Estimates for ideal, clean interfaces

Compound & Theory & Remark & Result \\
\hline
orthorhombic FeAl$_3$Si$_2$(001) on top of α-Al(100) & estimated r2SCAN+rVV10 & - & work of separation per unit area 2.03 J/m2 \\
face-centered cubic Pt(100) on top of cubic PtAl(100) & estimated r2SCAN+rVV10 & - & work of separation per unit area 3.88 J/m2 \\
cubic YSb(100) on top of tetragonal CdZnTe$_2$(001) [zincblende (100)] & estimated r2SCAN+rVV10 & this method failed a lab check: work of separation & work of separation per unit area 0.95 J/m2 \\
orthorhombic YSi(010) on top of orthorhombic Mg$_2$SiO$_4$(010) & estimated r2SCAN+rVV10 & this method failed a lab check: work of separation & work of separation per unit area 1.61 J/m2 \\
cubic LaCd(100) on top of orthorhombic perovskite NaMgF$_3$(101) & estimated r2SCAN+rVV10 & this method failed a lab check: work of separation & work of separation per unit area 1.06 J/m2 \\
cubic CaO(100) on top of cubic LaN(100) & estimated r2SCAN+rVV10 & - & work of separation per unit area 0.54 J/m2 \\
corundum-type Cr$_2$O$_3$(01$\bar{1}$2) on top of cubic MgS(100) & estimated r2SCAN+rVV10 & - & work of separation per unit area 1.77 J/m2 \\
KBr(110)–Li(110) interface & estimated r2SCAN+rVV10 & this method failed a lab check: a work of adhesion's change between two substrates & interface separation energy 0.36 J/m2 \\
monoclinic TiO(201) on top of orthorhombic V$_3$B$_4$(001) & estimated r2SCAN+rVV10 & - & work of separation per unit area 3.9 J/m2 \\
TiSi$_2$(010) (Cmcm) on top of orthorhombic antiperovskite Ba$_3$GeO(010) & estimated r2SCAN+rVV10 & this method failed a lab check: work of separation & work of separation per unit area 1.1 J/m2 \\
RuAl(110) on TaSi2(10−11) (C40 structure) & estimated r2SCAN+rVV10 & this method has passed no lab check, and failed one on pairs that react & interface separation energy 4.29 J/m2 \\
face-centered cubic Ni(111) on top of orthorhombic BiNbO$_4$(110) & estimated r2SCAN+rVV10 & this method failed a lab check: work of separation & work of separation per unit area 1.55 J/m2 \\